These notes report only estimates from a machine-learned model of what the named methods would give, not calculations or measurements. Some random noise has been added.

With estimated DFT-HSE06, the association energy (> 0 is attractive) for neutral defects for the complex formed by nitrogen in an interstitial position and silver in an interstitial position in fluorite CeO2 is about 2.16 eV.
Estimated DFT-HSE06 | a complex of a W-on-Ge substitution and the Nb interstitial in α-quartz germanium dioxide | binding energy (positive if they attract) (between neutral defects) | 2.7 eV
For Ag on Sn's site next to F on O's site in rutile SnO2 (P42/mnm), the estimated DFT-HSE06 pair binding energy (neutral pair from neutral constituents, positive means attraction) is 2.7 eV.
For a system consisting of the Ru interstitial paired with the Pt interstitial in cuprite (Cu$_2$O), the estimated DFT-HSE06 binding energy (positive if they attract) (between neutral defects) is 2.3 eV.
Question: For interstitial Cu next to interstitial vanadium in ceria (CeO2) (Fm-3m), what is the E_bind (> 0 is attractive) for neutral defects in estimated DFT-HSE06? Answer: about 0.75 eV.
Method: estimated DFT-HSE06; property: binding energy of the complex (neutral pair from neutral constituents, positive = bound); structure: the Ge–Cu complex (Ge_Y–Cu_i) in cubic Y2O3; value: 1.1 eV.
Entry for the cadmium-vacancy pair (Cd_In–V_In) in IGZO (P2/m, ordered alloy structure): estimated DFT-HSE06 binding energy (positive if they attract) (between neutral defects) = about -0.05 eV.
Our estimated DFT-HSE06 estimate of the neutral complex binding energy for the Mo vacancy as a nearest neighbour of a single niobium atom replacing Mo in monolayer MoSe2 is 0.9 eV.
The estimated DFT-HSE06 value of the binding energy (positive if they attract) (between neutral defects) for the Zr_Ga-Vac_P complex in 3C-gallium phosphide is about 1.6 eV.
The value we adopt for the estimated DFT-HSE06 binding energy of the complex (neutral defects, energy released on pairing) of the (Fᵢ + Te_O) complex in monoclinic ZrO₂ (P2₁/c, No. 14) is 1.51 eV.
We consider O substituting for C adjacent to O substituting for C in 4H-carborundum (No. 186), for which the estimated DFT-HSE06 Eb (neutral defects, energy released on pairing) is 0.8 eV.
